Rough figures, taken from calculations and perturbed at random

baddeleyite-type HfO2, Zr occupying one Hf site paired with one Sr atom in place of a host Hf atom at nearest-neighbour distance / approximate HSE06 (remark: the host may rearrange around Sr_Hf(0)) / binding energy (positive if they attract) (between neutral defects) -0.74 eV
bixbyite In2O3, Si on In's site next to Zn on In's site / approximate HSE06 / binding energy of the neutral pair 2.39 eV